Machine-learning estimates, not calculations

We ran surrogate r2SCAN+rVV10 on a SeO₂(100) (P4₂/mbc)/NaNO₃(101̄4) (R3̄c) stack and found that its work of interfacial separation is 0.3 J m-2.